Estimates, from a fitted model

For each compound: ML-estimated indentation hardness [GPa]; ML-estimated thermal conductivity [W/(cm K)]; ML-estimated highest Raman-active frequency [cm^-1]; ML-estimated Hill shear modulus [GPa]; ML-estimated average atomic volume [Å³]
BiFe: 2.18, 0.074, 200, 32.8, 20.6
Ba5SiB2: 1.91, 0.0079, 400, 10.5, 36.4
Fe2Si2Zr [I4/mmm]: 10.5, 0.10, 460, 94, 13.74
AuCuFeNi: 2.47, 0.49, 250, 50.1, 13.05
Fe0.97Ni0.03As: 5.4, 0.038, 300, 78, 13.81
Pt0.899Ir0.012Fe2.1Ni0.962Cu0.027: 2.57, 0.57, 270, 74, 12.63
LiS2: 2.31, 0.029, 520, 21.5, 17.83
Ag8Cu5: 1.86, 3.2, 210, 35.7, 15.04
MgSiN2Yb0.02O0.0225Te0.0075: 16.7, 0.18, 1000, 105, 10.85
LuMgAgSe3: 1.74, 0.010, 230, 24.1, 23.3
S6TbTl9 [I4/mcm]: 0.76, 0.0049, 280, 11.5, 27.6
Fe2O: 5.5, 0.11, 490, 43.5, 11.04
InClO: 2.08, 0.063, 600, 22.0, 19.05
Ni3O2: 4.35, 0.29, 520, 66, 9.81
Pt0.99Pd0.08Se1.32S0.68: 1.77, 0.062, 310, 29.8, 19.57
Fe5VY: 6.5, 0.10, 320, 61, 14.11